Compound; Symmetry; Method; Result
Na4Nb2O7; P212121; ML-r²SCAN; bulk modulus 59 GPa
monolayer SnO on Ti2CCl2; -; ML-r2SCAN+rVV10; unrelaxed work of separation 0.19 J/m²